monoclinic S₂₀H₁₅AuGe₂Sn (C2/c, monoclinic) / ML-r2SCAN+rVV10 shifted to the HSE06 gap / direct absorption at 589 nm: 0.0 per μm
TlCo3O6 (Cmcm), interstitial O, in the growth that favours it most / ML-r2SCAN with HSE06 band edges (remark: further charges may be stable) / formation energy with Fermi level at valence band top (charge +1): 1.71 eV